# Predictions of a model fitted to DFT for materials that may not exist (not first-principles results)

Formula  Space group  Theory  Predicted bandgap energy [eV]
Li₆SeS₅  P31m, #157  ML-HSE  2.12
Na₂LiB₅As₂O₁₄  P2₁/m, #11  ML-HSE  6.04
AgGa₄P₃Se₂  Cmc2₁, #36  ML-HSE  1.57
CsK₃Ag₂P₂  Pm, #6  ML-HSE  1.74